Crystal; Symmetry; Functional; Electronic contribution to the dielectric constant
Ca₄Te₂MoWO₁₆; P2₁; ML-r²SCAN; 3.65